At the ML-DFT-HSE06 level, Sc$_{7}$Ga(AsO$_{4}$)$_{8}$ (I$\bar{4}$2m, no. 121) shows an estimated bandgap energy of 5.67 eV.
According to ML-DFT-HSE06, K4Pu3PaPt4Se12 (P21/m) has an estimated bandgap energy of 0.04 eV.
At the ML-DFT-HSE06 level, CaNi2O3(O2) (Pmmn) shows an estimated bandgap energy of 1.52 eV.
At the ML-DFT-HSE06 level, C$_{8}$H$_{8}$CaO$_{8}$ (P6$_{3}$/mmc, no. 194) shows an estimated bandgap energy of 4.54 eV.
At the ML-DFT-HSE06 level, PrAs$_{3}$O$_{9}$·5H$_{2}$O (P$\bar{1}$, no. 2) (remark: 4f levels left out) shows an estimated bandgap energy of 6.00 eV.
According to ML-DFT-HSE06, Nb$_{10}$Cu$_{2}$Sb$_{16}$Se (C222, no. 21) has an estimated bandgap energy of 0.00 eV.
According to ML-DFT-HSE06, Ba$_{3}$Ge$_{2}$Ta$_{2}$O$_{12}$ (Pn$\bar{3}$m, no. 224) has an estimated bandgap energy of 4.44 eV.
At the ML-DFT-HSE06 level, Ag2 I6 K1 Pr1 (C2) (remark: 4f levels left out) shows an estimated bandgap energy of 3.37 eV.